* Al0.75In0.25N/In0.25Al0.6875Ga0.0625N heterojunction on AlN(0001): ML-HSE06 + spin-orbit coupling (remark: this method failed a lab check) valence-band offset (In0.25Al0.75N minus In0.25Al0.6875Ga0.0625N) -0.03 eV
* RhPb2 in contact with germanium (100): ML-r2SCAN meta-GGA specific interfacial energy 0.47 J m-2
* Nb4PdAu3 (P4/mmm), (104) slab: ML-RPBE RPBE-calculated hydrogen adsorption energy ΔE_H* -0.71 eV
* IrLaBa2O6 (Fm-3m): ML-HSE06 hybrid DFT predicted VBM–CBM gap 0.89 eV
* Al7LiO2N6 (P-3m1): ML-r2SCAN meta-GGA incompressibility 169 GPa
* AlCuSi2Ge9 (P3m1), (11-20) surface: ML-r2SCAN meta-GGA ionization energy 4.81 eV
* YbCaSi4N7 (P6_3mc): ML-r2SCAN meta-GGA (remark: without LO-TO splitting) top zone-centre optical mode 1079 1/cm
* P42/mnm FeGa3(111) on Cmcm CsCuO(110): ML-r²SCAN+rVV10 with HSE06 band edges valence-band offset (FeGa3 minus CsCuO) 0.40 eV
* U3O8 (Ama2): ML-r²SCAN+U+rVV10 shear modulus G 56 GPa
* Sn3Ag2Y2 (Cmcm), interchange of one Sn atom and one Ag atom, charge: 0: ML-r2SCAN meta-GGA E_f (close antisite pair) 0.81 eV
* Bi2CoGaO6 (P1): ML-r2SCAN meta-GGA (remark: without LO-TO splitting) top zone-centre optical mode 685 1/cm
* TcPuB4 (Pbam), (010) slab: ML-r2SCAN meta-GGA surface formation energy 2.79 J m-2
* β-Ga2O3/β-Ga0.75Al1.25O3 heterojunction on β-Al1.25In0.25Ga0.5O3(010): an ML model of a dielectric-dependent hybrid + spin-orbit coupling (remark: this method failed a lab check) valence-band offset (β-Ga2O3 minus β-Al1.25Ga0.75O3) 0.07 eV
* Cr4SbSe8 (Aem2): ML-r2SCAN meta-GGA predicted VBM–CBM gap 0.00 eV
* In2PbO5 (Cmcm): ML-r2SCAN meta-GGA high-frequency dielectric constant ε_∞ (r2SCAN) 4.78
* HgKSbS3 (C2/c), (20-1) slab: ML-r²SCAN+rVV10 surface formation energy 0.33 J m-2
* PaLa3K3Se8 (R-3m): ML-r²SCAN+rVV10 predicted VBM–CBM gap 0.73 eV
* TiNi2Ga in contact with β-Ga2O3 (-201): ML-r2SCAN meta-GGA specific interfacial energy -0.21 J m-2
* Pt2BaB2 (I4/mmm): ML-r2SCAN meta-GGA incompressibility 101 GPa
* silicon/Ge0.65625Si0.34375 heterojunction on GaAs(001): ML-HSE06 + spin-orbit coupling (remark: this method failed a lab check) conduction-band offset (Si0.34375Ge0.65625 minus Si) 0.58 eV
* largely disordered PtZr/amorphous silica gate stack: ML-r2SCAN meta-GGA (remark: a learned potential made the glass) W_sep (unrelaxed) 2.71 J m-2
* Sb2Mn3ScO11 (Pn-3), (111) slab: an ML model of the study of adsorption in HSE06 (starting from r²SCAN's structures) H adsorption energy (HSE06) -1.60 eV
* Pt3Sn (111)/hafnium oxide (−111) (baddeleyite structure) interface: ML-r²SCAN+rVV10 with HSE06 band edges n-SBH 2.50 eV
* crystalline W3TcN4 on amorphous ZrO2: ML-r2SCAN meta-GGA (remark: a learned potential made the glass; this method failed a lab check) effective metal work function 4.24 eV
* TcTa/amorphous alumina gate stack: ML-r2SCAN meta-GGA (remark: a learned potential made the glass) W_sep (unrelaxed) 2.70 J m-2
* ordered Cs0.5Rb1.5AgAs (Pm): ML-HSE06+D3 predicted VBM–CBM gap 1.70 eV
* Np2Y (Cmmm), V_Y^×, Y-rich conditions: ML-r2SCAN meta-GGA formation energy E_f 2.15 eV
* Mg0.25Zn0.75Te/Zn0.1875Cd0.8125S0.4375Te0.5625 heterojunction on ZnTe(110): ML-HSE06 + spin-orbit coupling (remark: this method failed a lab check) conduction-band offset (Zn0.1875Cd0.8125S0.4375Te0.5625 minus Zn0.75Mg0.25Te) -1.05 eV
* NiBaO2 (Cmcm), migration of the oxygen interstitial, ion charge: -2, path: the easiest: ML-HSE06 on a learned potential's paths migration energy barrier 1.43 eV
* TiInN2 (P4/mmm), interchange of one In atom and one Ti atom, charge: 0: ML-r2SCAN meta-GGA E_f (close antisite pair) -0.37 eV
* ScYO3 (Ibca), Cl_O, optimal growth conditions for forming the defect: ML-r²SCAN with HSE06 band edges (remark: further charges may be stable) defect formation enthalpy with the Fermi energy at midgap 0.01 eV
* Sr5Mo2N7 (P-1), C on N's site: ML-DD-RSH-CAM (remark: further charges may be stable) (1+/0) charge transition level above the VBM 0.50 eV